- FrCsNaScBr3Cl3 (P-1): ML-hybrid DFT (HSE06) predicted energy gap 4.83 eV
- Hf₂ZrSnN (Cmcm, No. 63): ML-hybrid DFT (HSE06) predicted energy gap 0.00 eV
- Ba₃TiO₄(O₂) (R3c, No. 161): ML-DD-r2SCANH with spin-orbit coupling predicted energy gap 5.98 eV
- Ga₁₃Sb₈P₅ (I-4, No. 82): ML-G0W0 with spin-orbit coupling predicted energy gap 1.16 eV
- CsGaPuO₆ (Imma, No. 74): ML-hybrid DFT (HSE06) predicted energy gap 2.08 eV
- Ag₂CaO₂ (P-3m1, No. 164): ML-PBE0 predicted energy gap 2.18 eV
- AuGaS₂ (Ibam, No. 72): ML-HSE06+D3 predicted energy gap 1.84 eV
- KB₅O₇(OH)₂ (P-3m1, No. 164): ML-DD-RSH-CAM with spin-orbit coupling predicted energy gap 10.69 eV
- BaAu₂Te₂ (Fmmm, No. 69): ML-hybrid DFT (HSE06) predicted energy gap 1.21 eV
- KCaRuIrO₆ (R-3, No. 148): ML-hybrid DFT (HSE06) predicted energy gap 1.38 eV
- Rb3ScS3 (C2/m): ML-hybrid DFT (HSE06) predicted energy gap 3.67 eV
- K₂CdP₂O₇ (C2/c, No. 15): ML-hybrid DFT (HSE06) predicted energy gap 5.81 eV
- Nd3AlSe6 (Cmc21): ML-hybrid DFT (HSE06) (remark: 4f levels left out) predicted energy gap 2.50 eV
- YNiTiS₅ (P4/nmm, No. 129): ML-hybrid DFT (HSE06) predicted energy gap 0.00 eV
- Ca₄CrV₃O₁₂ (P222₁, No. 17): ML-hybrid DFT (HSE06) predicted energy gap 1.54 eV
- Li₁₁AgF₁₂ (Pmmm, No. 47): ML-hybrid DFT (HSE06) predicted energy gap 5.13 eV